Estimates for ideal, clean interfaces

{"formula": "Fm-3m PtIn2(110)/Fd-3m LiGa(110)", "xc": "ML-estimated r2SCAN+rVV10", "work of separation (WoS) [J m⁻²]": 2.01}
{"formula": "I4/m Zr5Te4(110)/Pnma MoO3(100)", "xc": "ML-estimated r2SCAN+rVV10", "remark": "this method failed a lab check: work of separation", "work of separation (WoS) [J m⁻²]": 1.24}
{"formula": "Im-3m Li(110) on Pca21 HfO2(110)", "xc": "ML-estimated r2SCAN+rVV10", "remark": "this method failed a lab check: work of separation", "work of separation (WoS) [J m⁻²]": 1.66}
{"formula": "P6_3/mmc GaSe(0001)/P-62m CaAgAs(10-10)", "xc": "ML-estimated r2SCAN+rVV10", "work of separation (WoS) [J m⁻²]": 0.43}
{"formula": "In(101)/lithiophosphate-type Li3PO4(010) stack", "xc": "ML-estimated r2SCAN+rVV10", "remark": "this method failed a lab check: a work of adhesion's change between two substrates", "interfacial cleavage energy [J m⁻²]": 0.35}
{"formula": "Im-3m Cs(100)/P4/mmm CuAu(101)", "xc": "ML-estimated r2SCAN+rVV10", "work of separation (WoS) [J m⁻²]": 0.87}
{"formula": "C2/m CoGe(001)/P6_3/mmc Mg(10-10)", "xc": "ML-estimated r2SCAN+rVV10", "work of separation (WoS) [J m⁻²]": 2.46}
{"formula": "P4/mmm CoPt(101) on P63/mmc Er(0001)", "xc": "ML-estimated r2SCAN+rVV10", "work of separation (WoS) [J m⁻²]": 4.24}